A fitted model's guesses

Compound	Space group	Case	Method	Remark	Result
tetragonal Ca3HoPd4	No. 123	neutral Vac_Ca, calcium-rich environment	ML-r2SCAN meta-GGA	-	E_form 2.25 eV
amorphous Si-Al-O-N (cation ratio Si:Al = 66:34, N/(N+O) = 0.13)	-	-	ML-r2SCAN meta-GGA	a learned potential made the glass	energy of formation per atom -2.68 eV/atom
interface of In0.3125Ga0.6875As0.0625Sb0.9375 with InGaP (In content 25%), strained to InP (001)	-	-	ML-HSE06+SOC	this method failed a lab check	valence band offset ΔE_v (positive if lower in In0.25Ga0.75P) 1.05 eV
monoclinic Sr2BeSi2O7	No. 15	(110) surface	ML-r2SCAN meta-GGA	-	valence band maximum below the vacuum level 6.40 eV